Machine-learning estimates

crystal	symmetry	system	method	lattice thermal conductivity κ_pure of isotopically pure material [W/m-K]
CsF11O2SbY3	P-1, triclinic	at 300 K	ML-DFT-r2SCAN	1.43